ML estimates for materials that may not exist

With ML-r²SCAN+rVV10, we obtain for neodymium oxybromide (space group P2<sub>1</sub>/c) an E<sub>form</sub> of -3.16 eV per atom.

With ML-r²SCAN+rVV10, we obtain for ML PtTe<sub>2</sub>/Sn(100) a rigid work of separation of 0.53 J m-2.

Calculations on amorphous H49Al39N12 at 2.353 g/cm³ with ML-r2SCAN (remark: a learned potential made the glass) yield a static relative permittivity ε<sub>r</sub> of 10.5.

With ML-r²SCAN+rVV10, we obtain for hexagonal CdSe(11-20) with a HfO<sub>2</sub>(010) (Pbca) overlayer (remark: this method failed a lab check) a work of separation (WoS) of 0.79 J m-2.

Calculations on YZr3Ti6C4 (space group I4/mmm) with ML-r2SCAN yield a B<sub>0</sub> of 131 GPa.

Calculations on LiDyPd<sub>6</sub>O<sub>8</sub> (space group Pm-3) with ML-r2SCAN (remark: without LO-TO splitting) yield a top zone-centre optical mode of 597 cm-1.

Calculations on sodium trivanadate(1 0 -1) surface (space group P2<sub>1</sub>/c) (from the bulk band edges) with ML-r2SCAN yield a valence band maximum below the vacuum level of 8.20 eV.

With ML-r2SCAN, we obtain for amorphous SiO2/HfO2 with an oxide layer of 75% W and 25% Be (remark: a learned potential made the glass; this method failed a lab check; the HfO2 is largely crystalline) a gate threshold voltage shift of -0.082 V.

With ML-BEEF-vdW, on RPBE's structures, we obtain for SrOs<sub>2</sub>(11-20) surface (space group P6<sub>3</sub>/mmc) an adsorption energy ΔE_N calculated with the BEEF-vdW functional of -1.40 eV.

Calculations on Cu6BiP4O18 (space group C2/c) with ML-HSE06 yield an ε<sub>∞</sub> of 3.70.

Calculations on amorphous N54La46 oxynitride with 51% N with ML-r2SCAN (remark: a learned potential made the glass) yield a static relative permittivity ε<sub>r</sub> of 17.5.

With ML-r2SCAN, we obtain for Sc<sub>2</sub>Tc<sub>3</sub>Ga(10-13) surface (space group P6<sub>3</sub>/mmc) a *H<sub>2</sub>O adsorption energy ΔE from r2SCAN of -0.98 eV.

Calculations on the Sr<sub>0.5</sub>Ca<sub>0.5</sub>Zr<sub>0.75</sub>Hf<sub>0.25</sub>O<sub>3</sub>/BaTiO<sub>3</sub> heterojunction, strained to Sr<sub>0.5</sub>Ca<sub>0.5</sub>TiO<sub>3</sub> (001) with an ML model of a dielectric-dependent hybrid with spin–orbit coupling (remark: this method failed a lab check) yield a valence-band edge of the first layer above that of the second layer of -0.81 eV.

Calculations on Ca<sub>3</sub>Y<sub>2</sub>ScSe<sub>6</sub> (space group C2/m) with ML-r2SCAN yield a B<sub>0</sub> of 66 GPa.

With ML-r²SCAN+U, we obtain for Li<sub>2</sub>NiAlO<sub>4</sub> (space group P2/m) an electron effective mass of 1.67 m_e.

Calculations on a-(B<sub>2</sub>O<sub>3</sub>)<sub>0.449</sub>(SiO<sub>2</sub>)<sub>0.551</sub> with ML-r²SCAN+rVV10 (remark: a learned potential made the glass) yield an elastic modulus of 34.1 GPa.